# Approximate values from a learned model

We ran ML-r²SCAN on the TiZr₃–amorphous HfSiO₄ interface (remark: a learned potential made the glass; this method failed a lab check) and found that its gate electrode EWF is 3.93 eV.

We ran ML-r²SCAN on a neutral nitrogen monovacancy in ordered Ba₀.₇₅Sr₀.₂₅ZrIn₂N₄ (P4/nmm, #129) (N-rich) and found that its defect formation energy is 0.60 eV.